Surrogate-model predictions:

When C12H8MgLi8NiO4 (space group C2/c) is calculated with ML-r2SCAN+rVV10, the predicted smallest valence-to-conduction band separation at the same k-point is 1.70 eV.
When Ba2MoF8 (space group C2/m) is calculated with ML-r2SCAN+U, the predicted smallest valence-to-conduction band separation at the same k-point is 2.02 eV.